Machine-learning estimates for real and hypothetical materials (not calculations):

ML-r2SCAN predicts that tetragonal La3Y2Al7Ag5 (No. 139) has a lowest volume plasmon energy Ep of 13 eV.

ML-r2SCAN predicts that hexagonal Te6GeSi2 (No. 189) has a lowest volume plasmon energy Ep of 16 eV.